None of the values below was calculated or measured; each is a machine-learned estimate of what the named method would yield. Some random noise has been added.

The value we adopt for the estimated r2SCAN segregation energy (negative when the best interface site is more stable than a site inside the semiconductor) of Li at an interstitial site at the interface between YIn3 and Si(001) (remark: an idealized interface) is -0.5 eV.
Note that the estimated r2SCAN+rVV10 film-substrate work of separation (including relaxation, with the impurity remaining on the surface where it is more stable) for RuAl(110)/MgAl2O4(001) with F at a dose of 3.1e14 cm^-2 between film and substrate (remark: this method failed a lab check: a work of adhesion's change between two substrates) is 0.66 J/m^2.
Property: stepwise interstitial binding energy; system: diamond cubic silicon (Fd-3m, No. 227) containing the Pt_i defect attached to the vacancy-centred Bi4V cluster (remark: all defects neutral); estimated HSE06 value: about 0.4 eV.
The short answer is that the estimated r2SCAN segregation energy for the Zn/Si(001) heterointerface hosting one Al atom in place of a host Si atom (remark: an idealized interface) is -1.3 eV.
The table lists the estimated r2SCAN+rVV10 work of separation after relaxation for Sb(0001) on KCl(001) with 6.2 N atoms per square nanometre where the two meet (remark: this method failed a lab check: a work of adhesion's change between two substrates) as 0.4 J/m^2.
For the H(O)-Ru(i) associate in rutile O2Sn (P4_2/mnm), the estimated HSE06 E_bind (positive means attraction) for neutral defects is 2.4 eV.
According to estimated HSE06, the binding energy (positive if they attract) (between neutral defects) for the Au interstitial complexed with a Br-on-Si substitution in zinc-blende SiGe (ordered alloy phase) equals about 2.1 eV.
In the estimated HSE06 description of the Co-Ag pair (Co_{Si}–Ag_{Si}) in Si, the Eb for neutral pair from neutral constituents (energy cost of separating the pair) is about 0.33 eV.
Estimated r2SCAN+rVV10 puts the relaxed adhesion energy (work per area to split the interface, minimized over which surface keeps the impurity) for the RuAl(110)/B-ended ZrB2(0001) interface after the addition of 7.3 atoms of Ti per square nanometre (remark: this method has passed no lab check, and failed one on pairs that react) at about 4.53 J/m^2.
System: a defect pair of a N vacancy and a Sr-for-Si substitution (V_N–Sr_Si) in β-silicon nitride (P6₃/m); functional: estimated HSE06; binding energy of the complex for neutral pair from neutral constituents (positive means attraction): 7.1 eV.
Note on Li on Si's site next to O on Ge's site in zinc-blende SiGe (F-43m, an ordered alloy): E_bind (energy cost of separating the pair) for neutral defects with estimated HSE06 is 2.8 eV.
The estimated r2SCAN+rVV10 data give the work of separation (relaxed, with the impurity staying on whichever surface gives the lower energy) for Pt(001) bonded to Pd2Si(11-21) with 4.7 atoms/nm² of Zr in between (remark: this method has passed no lab check, and failed one on pairs that react) as about 3.3 J/m^2.
Estimated solute segregation energy (energy with the dopant at its preferred interface site less that with it in the semiconductor) for Sb substituting for Si placed at the Sr-on-Si(111) interface (remark: an idealized interface) (estimated r2SCAN): -2.07 eV.
At the estimated HSE06 level, the binding energy Eb (neutral pair from neutral constituents, positive = bound) for substitutional Bi next to Ru at an interstitial site in Ge is 0.1 eV.
